Estimated by a model fitted to DFT

crystal, theory, remark, work of separation W_sep [J/m²]
Fm3̄m SnF₃ (100)/Imma Zn₂SnO₄ (001) [spinel (100)] stack, estimated r²SCAN+rVV10, -, 0.99
Fd-3m TiW(110) [bcc (110)] on R-3m KLaO2(10-14), estimated r²SCAN+rVV10, this method failed a lab check: work of separation, 1.17
I4₁md TaAs (001)/I4̄2m Ag₂BaGeS₄ (001) stack, estimated r²SCAN+rVV10, this method failed a lab check: work of separation, 2.44
SrVO₃ (110)–In (101) interface, estimated r²SCAN+rVV10, "this method has passed no lab check, and failed one on pairs that react", 0.65
I4̄2d ZnGeP₂ (100)/Pm3̄m K₃AuO (100) stack, estimated r²SCAN+rVV10, -, 1.34
Pm3̄m NbO (100)/I4/mmm BaO₂ (110) stack, estimated r²SCAN+rVV10, this method failed a lab check: work of separation, 4.27
Cmcm ScGe(001) on P4/mmm MnPt(110), estimated r²SCAN+rVV10, -, 2.96
Pm-3m TmAu(110) on I-42d AgGaTe2(101), estimated r²SCAN+rVV10, this method failed a lab check: work of separation, 1.55
Pm3̄m Cu₃Au (110)/P3̄m1 Ni₂In₃ (101̄0) stack, estimated r²SCAN+rVV10, -, 2.89
C2/m Ni₃Sn₄ (201̄)/P6₃/mmc PtSn (101̄1) stack, estimated r²SCAN+rVV10, -, 2.33
Pm3̄m Ni₃Si (110)/Fm3̄m K₂Te (110) stack, estimated r²SCAN+rVV10, this method failed a lab check: work of separation, 1.17
Cmcm Zr₃AlN (010)/Fm3̄m Ag (111) stack, estimated r²SCAN+rVV10, -, 2.91